Estimates, from a fitted model

Table. ML-estimated shear modulus [GPa].
CrGeMnO6: 80
cubic F3KSr (No. 221): 23
AlB2Rh2: 100
B0.57Ta0.43: 220
CuBMo: 130
C6Sc11TeSi: 79
MnP2 (manganese diphosphide): 130
Ni2CdB2O6: 59
VPr2H6: 42
SnTi: 52
OsMgO3: 79
cubic Ir3Ga2Ge3O12 (No. 230): 80
Sm2BaAl2O7: 100
Co2GeC: 80
Li0.1Mg0.9: 20
MgSr2AsSb: 25
ZrOFe: 90
MgBa2F6: 34
Zn2BaI6: 7.5
C3Cr1.7La0.3Dy2: 68
Fe0.93Si2Ir0.07: 120
NiSc2O4: 69
Cu0.95Ni0.05: 51
Mg2In0.44Ge0.506Ru0.044Sb0.01: 32
SrAs3 (strontium triarsenide): 24
V5GdO14: 29
Mn3Al2(TiO4)3: 80
Sr4HfO6: 61
Ti0.9Ge0.1O2: 80
Zn0.2384Fe2.7416O4: 64
B4Ga0.97Mn0.03: 120
TaPrC3O7: 25